Output of a DFT surrogate (not simulated directly).

According to ML-BEEF-vdW, on RPBE's structures, the (110) surface of Rh$_2$AlGe in Fm$\bar{3}$m has an adsorption energy of H by BEEF-vdW of -0.1 eV.

According to ML-RPBE, the (11$\bar{2}$0) surface of TaTi$_{22}$Fe$_7$N$_9$ in P3m1 has an adsorption energy of N by RPBE of -2.4 eV.

At the ML-RPBE level, the (010) surface of Nb$_{12}$Ge$_5$AsPd$_2$Rh$_2$ in Imm2 shows an adsorption energy of OH by RPBE of -1.4 eV.

According to ML-RPBE, the (21-30) surface of BaAg3S3 in P63/m has an adsorption energy of Cl by RPBE of -0.1 eV.

According to an ML model of the study of adsorption in HSE06 (starting from r2SCAN+rVV10's structures), the (130) surface of Hf4SiN2 in Cmcm has an adsorption energy of S by HSE06 of -3.5 eV.

According to an ML model of the study of adsorption in HSE06 (starting from r2SCAN's structures), the (10$\bar{1}$4) surface of Sc$_2$NbN in P6$_3$/mmc has an adsorption energy of H by HSE06 of -1.4 eV.

According to an ML model of the study of adsorption in HSE06 (starting from r2SCAN's structures), the (2$\bar{1}$$\bar{1}$1) surface of La$_6$N in P$\bar{3}$1m has an adsorption energy of OH by HSE06 of -2.4 eV.

According to an ML model of the study of adsorption in HSE06 (starting from r2SCAN's structures), the (211) surface of PtGe$_9$O$_{20}$ in I$\bar{4}$ has an adsorption energy of H2O by HSE06 of -1.7 eV.

At the ML model of the study of adsorption in HSE06 (starting from r2SCAN's structures) level, the (001) surface of Ag$_3$Al in Pmmn shows an adsorption energy of S by HSE06 of -0.9 eV.

At the ML-RPBE level, the (100) surface of Sc$_5$Ge$_2$Bi$_2$ in Cmce shows an adsorption energy of C by RPBE of 2.5 eV.

At the ML model of the study of adsorption in HSE06+D4 (starting from r2SCAN+rVV10's structures) level, the (100) surface of C$_7$H$_7$Cl$_2$N in P2$_1$/c shows an adsorption energy of S by HSE06+D4 of 0.8 eV.

According to ML-BEEF-vdW, on RPBE's structures, the (210) surface of GaPtSi in Pnma has an adsorption energy of S by BEEF-vdW of -0.9 eV.

According to an ML model of the study of adsorption in HSE06 (starting from r2SCAN's structures), the (001) surface of ZnP$_2$S$_6$ in C2/c has an adsorption energy of S by HSE06 of 0.9 eV.

According to ML-RPBE, the (10$\bar{1}$0) surface of Hf$_5$CuBi$_3$ in P6$_3$/mcm has an adsorption energy of OH by RPBE of -1.9 eV.

According to ML-RPBE, the (0001) surface of Hg3Ta13C12 in P-6m2 has an adsorption energy of OH by RPBE of 0.5 eV.

According to ML-r²SCAN, the (111) surface of RhRu$_7$ in Fm$\bar{3}$m has an adsorption energy of H by r2SCAN of -0.7 eV.